Output of a DFT surrogate (not first-principles results)

ML-r2SCAN meta-GGA run on C5 O2 Ta5 (No. 4) finished: shear modulus = 171 GPa
ML-r2SCAN meta-GGA run on Ti0.43Si0.36Al0.16Y0.05O1.895 glass (remark: a learned potential made the glass) finished: formation energy = -3.0 eV/atom
ML-HSE06 + SOC run on GaSb/In0.875Ga0.125As0.5P0.5 heterojunction, coherently strained to (001)-oriented InP (remark: this method failed a lab check) finished: hole barrier from the first layer into the second = 1.0 eV
ML-DFT (PBEsol) run on Rb2 Zn3 (No. 164) finished: formation energy = 0.0 eV per atom
ML-r2SCAN meta-GGA run on PtSc/amorphous HfSiO4 gate stack (remark: a learned potential made the glass) finished: unrelaxed work of separation = 2.1 J/m²
ML-r2SCAN meta-GGA run on N2 S1 Sc4 Zn1 (No. 187), neutral vacancy on the zinc sublattice (VZn), at the Zn-rich extreme finished: formation energy = 1.3 eV
an ML model of a dielectric-dependent hybrid + SOC run on β-Al0.75In0.25GaO3/β-Al0.75In0.5Ga0.75O3 heterojunction, coherently strained to (001)-oriented β-Ga2O3 (remark: this method failed a lab check) finished: hole barrier from the first layer into the second = -0.1 eV
ML-r2SCAN meta-GGA run on Al3 Co5 Pt7 (No. 107) finished: predicted band gap = 0.0 eV